ML estimates for materials that may not exist (not simulated directly).

With ML-r2SCAN+rVV10 with HSE06 band edges, we obtain for Pbam Bi2Al4O9 (010) grown on P2/c GdTaO4 (010), coincidence cell 2 (remark: 4f levels left out) a VBO (Bi2Al4O9 − GdTaO4) of 1.24 eV.
With ML-r2SCAN+rVV10, we obtain for P-3m1 SrMg2As2(10-11) on P63/mmc Mg(0001) (remark: this method failed a lab check) a work of separation of 0.71 J m-2.
With ML-r2SCAN, we obtain for SrPbW2O8 [I-4] a B_0 of 76 GPa.
Calculations on CePuO4 [R-3m] with ML-r2SCANh yield a static ε_r of 23.8.
Calculations on a pair of Mg_Dy and Dy_Mg antisite defects in (H3O)2MgDy2(SO4)6·2H2O [P1, #1] (charge: 0) with ML-r2SCAN+rVV10 yield an antisite pair formation energy (nearby sites) of 0.90 eV.
With ML-r2SCAN, we obtain for Y2S [P63/mmc, #194] an α_V/3 at 300 K of 9.9 ×10⁻⁶ K⁻¹.
With ML-r2SCAN+rVV10, we obtain for amorphous lanthanum tellurium oxide (La0.57Te0.43O1.715) (remark: a learned potential made the glass) a Young modulus of 52.9 GPa.
With ML-r2SCAN+rVV10 with HSE06 band edges, we obtain for the point defect Br_{i} in MgHBr [R-3m, #166] (growth conditions most conducive to defect formation) (remark: further charges may be stable) a formation energy (E_F = E_g/2) of 3.90 eV.